According to ML-r2SCAN+rVV10, Mg2CaAs2 (P-3m1) (remark: without LO-TO splitting) has a maximum zone-center phonon frequency (no LO-TO splitting) of 287 cm^-1.